* Sr2SnS4(010) with a Ni2In3(0001) overlayer: ML-r2SCAN+rVV10 with HSE06 band edges (remark: this method failed a lab check) Schottky barrier height for electrons 1.29 eV
* BeO2H2(101) with a TbMg(110) overlayer: ML-r2SCAN+rVV10 with HSE06 band edges (remark: this method failed a lab check; 4f levels left out) Schottky barrier height for electrons 1.62 eV
* AcBr3(10-10) with a FeB(001) overlayer: ML-r2SCAN+rVV10 with HSE06 band edges (remark: this method failed a lab check) Schottky barrier height for electrons 1.76 eV
* Pm-3m VRh3(110) on Fm-3m HfO2(111): ML-r2SCAN+rVV10 with HSE06 band edges (remark: this method failed a lab check) Schottky barrier height for electrons 1.99 eV
* MnTe(0001) with a ThNi2(0001) overlayer: ML-r2SCAN+rVV10 with HSE06 band edges (remark: this method failed a lab check) Schottky barrier height for electrons 0.94 eV
* Fm-3m NdS(100) on I4mm BaSrTi2O6(100) [perovskite (110)]: ML-r2SCAN+rVV10 with HSE06 band edges (remark: this method failed a lab check; 4f levels left out) Schottky barrier height for electrons 0.05 eV
* I4/mcm Ta2Ni(101) on P3121 AlPO4(0001): ML-r2SCAN+rVV10 with HSE06 band edges (remark: this method failed a lab check) Schottky barrier height for electrons 2.68 eV
* Ba3As2O8(01-12) with a TiAl(001) overlayer: ML-r2SCAN+rVV10 with HSE06 band edges (remark: this method failed a lab check) Schottky barrier height for electrons 1.26 eV
* MgTe(10-10) with an AuSn(10-11) overlayer: ML-r2SCAN+rVV10 with HSE06 band edges (remark: this method failed a lab check) Schottky barrier height for electrons 1.81 eV
* hexagonal BN(0001) with a hexagonal NbN(10-10) overlayer: ML-r2SCAN+rVV10 with HSE06 band edges (remark: this method failed a lab check) Schottky barrier height for electrons 4.21 eV
* Fm-3m Ag(110) on F-43m SiC(110): ML-r2SCAN+rVV10 with HSE06 band edges (remark: this method failed a lab check) Schottky barrier height for electrons 0.64 eV
* SnO(001) with an YRh2(100) overlayer: ML-r2SCAN+rVV10 with HSE06 band edges (remark: this method failed a lab check) Schottky barrier height for electrons 0.01 eV